Learned estimates of DFT results for possibly hypothetical materials (not first-principles results).

We ran ML-r²SCAN+rVV10 with HSE06 band edges on the monoclinic MgV2O6(10-1)/tetragonal SnO2(100) interface and found that its valence offset (film less substrate) is 0.08 eV. When the anti-Ruddlesden–Popper Ca4Bi2O(001)/tetragonal SrMoO4(101) interface is calculated with ML-r²SCAN+rVV10 with HSE06 band edges, the valence offset (film less substrate) is 5.08 eV. We ran ML-r²SCAN+rVV10 with HSE06 band edges on the cubic MgRh2O4(111)/hexagonal WSe2(0001) interface and found that its valence offset (film less substrate) is -0.36 eV. When the tetragonal Na2HgO2(001)/hexagonal CdSe(0001)A interface is calculated with ML-r²SCAN+rVV10 with HSE06 band edges, the valence offset (film less substrate) is -0.44 eV.